Machine-learning estimates for real and hypothetical materials

Formula; Symmetry; Case; Functional; Remark; Result
amorphous Al₂O₃-BaO-B₂O₃ (molar ratio 27.2:52.9:19.9); -; -; ML-r2SCAN with HSE06's shift; "a learned potential made the glass; this method failed a lab check"; predicted Tauc gap 5.56 eV
Ca0.5Pb0.5HfO3/BiYO3 on Sr0.5Pb0.5HfO3(001); -; -; an ML model of a dielectric-dependent hybrid with spin–orbit coupling; this method failed a lab check; valence band offset of the first layer with respect to the second layer -0.10 eV
MnGa5Fe2GeIr; F-43m; -; ML-r2SCAN meta-GGA; -; bare plasma frequency ω_pl 2.86 eV
K₂MnP₂S₇; P-1, no. 2; -; ML-r2SCAN meta-GGA; -; electronic contribution to the dielectric constant from r2SCAN 4.40
Cu₁₅Si₄(110) [I-43d] on top of ZnAl₂O₄(110) [Fd-3m]; -; -; ML-r2SCAN+rVV10; this method failed a lab check; interface separation energy 1.46 J m-2
ErNbN₂; Pnma, no. 62; -; ML-r2SCAN meta-GGA; 4f levels left out; predicted band-gap energy 0.00 eV
Bi₆Fe₂Ti₃O₁₈; Cm, no. 8; -; ML-r2SCAN+U; -; bulk elastic modulus 84 GPa
beta-BaAlF₅; -; Y incorporated on the Ba sublattice; ML-r2SCAN with HSE06 band edges; further charges may be stable; (0/−1) CTL above the VBM 9.01 eV